Estimates for ideal, clean interfaces

Compound	Theory	Remark	Result
Pm-3m HfIr3(111) on R-3m Bi2Te2Se(0001)	ML-estimated r²SCAN+rVV10	this method failed a lab check: work of separation	work per unit area to separate the interface into two free surfaces 1.6 J/m^2
MoGe2(101)/BaI2(101) interface	ML-estimated r²SCAN+rVV10	this method failed a lab check: work of separation	work per unit area to separate the interface into two free surfaces 0.7 J/m^2
Pt3Si(11-1)/TaIr3(110) interface	ML-estimated r²SCAN+rVV10	-	work per unit area to separate the interface into two free surfaces 4.8 J/m^2
Fm-3m ThN(111) on P21/m TaSe3(001)	ML-estimated r²SCAN+rVV10	-	work per unit area to separate the interface into two free surfaces 2.8 J/m^2
Pd2Si(0001)/TiB2(0001) interface	ML-estimated r²SCAN+rVV10	-	work per unit area to separate the interface into two free surfaces 4.7 J/m^2
Ti3SiC2(0001)/PbBr2(001) interface	ML-estimated r²SCAN+rVV10	this method failed a lab check: work of separation	work per unit area to separate the interface into two free surfaces 2.2 J/m^2
PtCoO2(0001)/KLaTe2(0001) interface	ML-estimated r²SCAN+rVV10	this method failed a lab check: work of separation	work per unit area to separate the interface into two free surfaces 1.1 J/m^2
cubic CdSe(110)/CdZnTe2(100) [zincblende (110)] interface	ML-estimated r²SCAN+rVV10	-	work per unit area to separate the interface into two free surfaces 0.9 J/m^2
Pnma ThSe2(001) on I4/mmm Cs2HgO2(101)	ML-estimated r²SCAN+rVV10	-	work per unit area to separate the interface into two free surfaces 1.3 J/m^2
WC(11-20)/CuInS2(103) interface	ML-estimated r²SCAN+rVV10	this method failed a lab check: work of separation	work per unit area to separate the interface into two free surfaces 2.7 J/m^2
ZnGeO3(0001)/Ar(100) interface	ML-estimated r²SCAN+rVV10	-	work per unit area to separate the interface into two free surfaces 0.2 J/m^2
Zr(0001) on B-ended MoB2(0001) (rhombohedral MoB2 structure)	ML-estimated r²SCAN+rVV10	this method has passed no lab check, and failed one on pairs that react	reversible work per unit area to separate the interface into two free surfaces 5.8 J/m^2